interface between Hf2Si and diamond(001)
functional: ML-r2SCAN
interface energy E_int: 3.58 J m-2

NiTcV6 (114) surface in #139
functional: ML-r2SCAN
surface energy γ: 2.90 J m-2

NbAgTl2S4 in #70, Fe atom occupying a Nb lattice site (Fe_Nb)
functional: ML-HSE06
remark: further charges may be stable
acceptor level (−/0) above E_v: 0.51 eV

LiPN2 in #122, 300 K
functional: ML-r2SCAN
monoisotopic lattice thermal conductivity: 47 W m-1 K-1

amorphous aluminum-indium-antimony-selenium (12 at.% Al, 10 at.% In, 22 at.% Sb and 56 at.% Se)
functional: ML-r2SCAN
remark: a learned potential made the glass
static k value: 21.8

KPrCd2S4 in P-3m1
functional: ML-r2SCAN
formation enthalpy: -1.44 eV per atom

ScNa4F7 (110) surface in #216
functional: ML-r2SCAN
valence band maximum below the vacuum level: 7.71 eV

amorphous indium-antimony-tellurium-selenium (38 at.% In, 17 at.% Sb, 26 at.% Te and 19 at.% Se)
functional: ML-r2SCAN
remark: a learned potential made the glass
static k value: 29.2

AlGa2La6 in #161
functional: ML-r2SCAN
shear elastic modulus: 16.6 GPa

Fm-3m NaBr(100) on R-3m Ba3V2O8(0001)
functional: ML-r²SCAN+rVV10 with HSE06 band edges
VBO (NaBr relative to Ba3V2O8): 0.49 eV

ordered Sn0.25Ge0.75Se in #6
functional: ML-r²SCAN and r²SCAN+rVV10
static dielectric constant κ: 22.3

Cu2Ba3Li4Ge2SiS12 in #5, Cl atom occupying a S lattice site (Cl_S)
functional: an ML model of the study of a defect (r²SCAN, against HSE06's band edges)
remark: further charges may be stable
formation energy of the defect with the Fermi level at mid-gap, under growth conditions that favour it: 1.31 eV

Ru2CaB2 (111) surface in #70
functional: ML-r2SCAN
vacuum work function: 3.07 eV

In(101) on TaC(001) (rock salt structure)
functional: ML-r²SCAN+rVV10
remark: this method failed a lab check
work of separation: 1.26 J m-2

crystalline Tc/amorphous HfO2, with 2 O/nm² at the interface
functional: ML-r2SCAN
remark: a learned potential made the glass; this method failed a lab check
effective workfunction Φ_eff: 4.40 eV

Mg2TiTaO5N in P1, N vacancy
functional: an ML model of the study of a defect (r²SCAN, against HSE06's band edges)
remark: further charges may be stable
formation energy of the defect with the Fermi level at mid-gap, under growth conditions that favour it: 0.40 eV

Pd(111) bonded to YVO4(110)
functional: ML-r²SCAN+rVV10
remark: this method failed a lab check
work of separation: 0.89 J m-2

InP/In0.625Al0.1875Ga0.1875As on Zn0.5Cd0.5Se(001)
functional: ML-HSE06 with spin–orbit coupling
remark: this method failed a lab check
CBO (In0.625Al0.1875Ga0.1875As relative to InP): -0.16 eV

Tl4Tc3Pd9 in P-3m1
functional: ML-r2SCAN
remark: without LO-TO splitting
ω_max(Γ): 224 1/cm

AlZnMg2 in #8
functional: ML-r2SCAN
shear elastic modulus: 27.5 GPa

Li2Sn3F8 in #12
functional: ML-r2SCAN
electron band mass: 0.92 mₑ

Cu3P4S3Br3 in #62, O atom occupying a Br lattice site (O_Br)
functional: ML-HSE06
remark: further charges may be stable
acceptor level (−/0) above E_v: 1.20 eV

Sn9Te8As3S4 in Cmc21
functional: ML-HSE06
predicted band gap E_g: 0.00 eV

In9Cu4Sm11 in #65, In_Cu–Cu_In double antisite, charge: 0
functional: ML-r2SCAN
antisite pair formation energy (nearby sites): 0.92 eV